# Output of a DFT surrogate for possibly hypothetical materials

ML-r2SCAN shifted to the HSE06 gap run on CaZn2TeO6 [R-3] finished: refractive index at 589 nm (along c) = 1.85
ML-r2SCAN shifted to the HSE06 gap run on Ba2Cu2SeTeF2 [P4mm] finished: refractive index at 589 nm (along c) = 2.44
ML-r2SCAN+rVV10 shifted to the HSE06 gap run on CaSnPbSe3 [I41/a] finished: refractive index at 589 nm (along c) = 4.32
ML-r2SCAN+rVV10 shifted to the HSE06 gap run on AlTl8Ga7O24 [R-3] finished: refractive index at 589 nm (along c) = 2.35
ML-r2SCAN shifted to the HSE06 gap+SOC run on K7Ra8NaBi8 [P63/mmc] finished: refractive index at 589 nm (along c) = 3.28
ML-r2SCAN+U shifted to the HSE06 gap run on SrCa3Mn8O16 [Pmn21] finished: refractive index at 589 nm (along c) = 2.28
ML-r2SCAN+rVV10 shifted to the HSE06 gap run on RbPuS2 [R-3m] finished: refractive index at 589 nm (along c) = 2.12
ML-r2SCAN+rVV10 shifted to the HSE06 gap run on Li2SnCl6 [P4/mnc] finished: refractive index at 589 nm (along c) = 1.84
ML-r2SCAN shifted to the HSE06 gap run on Rb2LiCoH6 [P-3m1] finished: refractive index at 589 nm (along c) = 1.73
ML-r2SCAN+rVV10 shifted to the HSE06 gap run on Cs2KAs [P63/mmc] finished: refractive index at 589 nm (along c) = 2.70
ML-r2SCAN shifted to the HSE06 gap run on Hf3Pd4As4 [I-42m] finished: refractive index at 589 nm (along c) = 4.98
ML-r2SCAN shifted to the HSE06 gap run on Rb3PuF7 [Cm] finished: refractive index at 589 nm (along c) = 1.46